Approximate values: calculated results with some random noise added.

Approximate DFT-HSE06 binding energy (positive if they attract) (between neutral defects) for Re on Mo's site next to Se on S's site in 2H-MoS2 (P63/mmc) (remark: the donor level of Re_Mo is probably too deep): 0.63 eV.
For the binding energy (positive if they attract) (between neutral defects) of the arsenic–silicon complex (As$_\text{B}$–Si$_\text{B}$) in zinc-blende BAs, approximate DFT-HSE06 yields 0.75 eV.
The binding energy (positive if they attract) (between neutral defects) for the boron–antimony complex (B$_\text{Ge}$–Sb$_\text{Ge}$) in diamond-cubic Ge, according to approximate DFT-HSE06, is about 1.24 eV.
The table lists the approximate DFT-HSE06 binding energy (positive if they attract) (between neutral defects) for the chlorine–oxygen complex (Cl$_\text{Se}$–O$_\text{Se}$) in 2H-WSe$_{2}$ (P6$_{3}$/mmc) as about -0.57 eV.
For Ca on Hf's site next to interstitial Cu in monoclinic HfO2 (P21/c) (remark: the host may rearrange around Ca_Hf(0)), we find the approximate DFT-HSE06 binding energy (positive if they attract) (between neutral defects) to be about 6.42 eV.
In approximate DFT-HSE06, the binding energy (positive if they attract) (between neutral defects) associated with Ga on Hf's site next to Y on Hf's site in HfZrO4 (Pc, an ordered alloy) (remark: the host may rearrange around Ga_Hf–Y_Hf(0)) is about 0.70 eV.
[approximate DFT-HSE06] The binding energy (positive if they attract) (between neutral defects) for the arsenic–sulfur complex (As$_\text{Ge}$–S$_\text{Ge}$) in Ge-I is about 1.0 eV.
Evaluating the binding energy (positive if they attract) (between neutral defects) for Al on Zn's site next to Al on Zn's site in InGaZnO4 (P2/m, an ordered alloy) with approximate DFT-HSE06 gives about -0.64 eV.
For the nitrogen–vacancy complex (N$_\text{O}$–V$_\text{O}$) in beta-Ga$_{2}$O$_{3}$ (C2/m), approximate DFT-HSE06 gives the binding energy (positive if they attract) (between neutral defects) as 0.7 eV.
Note on Cd on Ga's site next to S on P's site in zinc-blende GaP (F-43m): binding energy (positive if they attract) (between neutral defects) with approximate DFT-HSE06 is about 2.9 eV.
We consider As on Si's site next to Mg on Si's site in 4H-SiC (P63mc), for which the approximate DFT-HSE06 binding energy (positive if they attract) (between neutral defects) is about 2.58 eV.
As for a vacancy of N next to interstitial H in beta-Si3N4 (P63/m) (remark: the host may rearrange around v_N–H_i(0)), the binding energy (positive if they attract) (between neutral defects) with approximate DFT-HSE06 comes out at 3.5 eV.
In the case of Mg on C's site next to S on C's site in C (Fd-3m), the binding energy (positive if they attract) (between neutral defects) from approximate DFT-HSE06 is 7.39 eV.
Applied to the fluorine–vacancy complex (F$_\text{O}$–V$_\text{Ge}$) in alpha-quartz GeO$_{2}$ (P3$_{1}$21) (remark: F_O–v_Ge can rearrange into a lower defect; v_Ge can rearrange into a lower defect), approximate DFT-HSE06 gives the binding energy (positive if they attract) (between neutral defects) as about 4.84 eV.
Approximate DFT-HSE06 | the scandium–vacancy complex (Sc$_\text{Si}$–V$_\text{Si}$) in 4H-SiC (remark: Sc_Si–v_Si(0) can rearrange into a lower defect; the host may rearrange around Sc_Si–v_Si(0); Sc_Si–v_Si can rearrange into a lower defect; v_Si can rearrange into a lower defect) | binding energy (positive if they attract) (between neutral defects) | 0.70 eV
